Within ML-r2SCAN meta-GGA, tetragonal CuGaAlP5 (I-4) is found to have an estimated energy band gap of 1.12 eV.
Within ML-r²SCAN+rVV10, the Ir(110)/monolayer MoSi2N4 junction is found to have a work of adhesion W_adh for rigid separation of 0.77 J/m².
a scheelite CaWO4(001)/trigonal Rb2PtC2(10-10) heterostructure was studied in ML-r²SCAN+rVV10 with HSE06 band edges, where its valence band offset (CaWO4 relative to Rb2PtC2) equals -5.33 eV.
monoclinic NbV6Mo2 (C2/m) was studied in ML-r2SCAN meta-GGA, where its plasma energy ħω_p (r2SCAN) equals 4.92 eV.
Within ML-r²SCAN+U, orthorhombic Li5ScCl8 (Cmmm) is found to have a conduction-band effective mass of 6.7 mₑ.
rhombohedral TiTa2VCr5 (R-3m) was studied in ML-r2SCAN meta-GGA, where its shear elastic modulus equals 86 GPa.
a fluorite CaF2(111)/orthorhombic Sr2PdO3(001) heterostructure was studied in ML-r²SCAN+rVV10 with HSE06 band edges, where its valence band offset (CaF2 relative to Sr2PdO3) equals -5.10 eV.
a film of cubic InSb(110) on cubic MnS(100) was studied in ML-r²SCAN+rVV10 (remark: this method failed a lab check), where its interfacial work of separation equals 0.33 J/m².
Within ML-r²SCAN+rVV10, trigonal TlYGeBr6 (P312) is found to have a conduction-band effective mass of 1.62 mₑ.
trigonal C8H2I3NO4Pb (P31) was studied in ML-r²SCAN+rVV10, where its estimated energy band gap equals 2.72 eV.
Within ML-r2SCAN meta-GGA, orthorhombic Mg2NbN3(211) surface (Ama2) is found to have an ionisation energy of 4.31 eV.
Within ML-r²SCAN+rVV10, tetragonal CuInSiS4 (I-4) is found to have a hole mass of 2.03 mₑ.